| Formula | Method | Remark | Separation energy per unit area [J/m^2] |
|---|---|---|---|
| SnAl2Se4 bilayer | ML-r2SCAN+rVV10 | this method failed a lab check | 0.292 |
| KC2H3O3 bilayer | ML-r2SCAN+rVV10 | this method failed a lab check | 0.223 |